A fitted model's guesses.

Calculations on NaMgSb (space group P4/nmm, no. 129) with ML-r2SCAN and r2SCAN+rVV10 yield a static dielectric constant of 14.3.